Estimated by a model fitted to DFT

GaN, complex of a substitutional hafnium impurity at the gallium site and a gallium self-interstitial (Hf_Ga–Ga_i)
functional: ML-predicted HSE06
pairing energy for Hf_Ga^{•} + Ga_i^{•} + 2 e⁻ → (Hf_Ga-Ga_i)^{×} (positive if bound): 0.65 eV